Estimates for ideal, clean interfaces

{"formula": "Fm-3m K2Se(110) on P4/nmm BiOF(001)", "xc": "estimated r2SCAN+rVV10", "work per unit area to separate the interface into two free surfaces [J m-2]": 0.45}
{"formula": "film of Mo(110) on NbSi₂(0001)", "xc": "estimated r2SCAN+rVV10", "remark": "this method has passed no lab check, and failed one on pairs that react", "reversible work per unit area to separate the interface into two free surfaces [J m-2]": 4.68}